| compound | symmetry | functional | result |
|---|---|---|---|
| Ba3LaIr2O9 | P-3m1 | ML-r2SCAN meta-GGA | shear sound velocity 2.74 km s⁻¹ |
| MgFCl | P21/m | ML-r2SCAN+rVV10 shifted to the HSE06 gap | static electronic birefringence 0.033 |
| Cs2CaSnS4 | P-42m | ML-r2SCAN meta-GGA | volume 33.9 Å³/atom |
| BaCaCd2Te2SeO | R3m | ML-r2SCAN+rVV10 and r2SCAN | Fröhlich polaron coupling constant for holes 1.54 |